Estimates for ideal, clean interfaces

Task: estimate the ML-estimated r²SCAN+rVV10 result for a TaSe3(001) (P2_1/m)/HfGeTe4(010) (Cmc2_1) stack (remark: this method failed a lab check: work of separation).
Answer: work per unit area to separate the interface into two free surfaces 0.22 J m-2

Task: estimate the ML-estimated r²SCAN+rVV10 result for Cd(0001) on NbB(111) (CrB structure) (remark: this method has passed no lab check, and failed one on pairs that react).
Answer: reversible work per unit area to separate the interface into two free surfaces 2.1 J m-2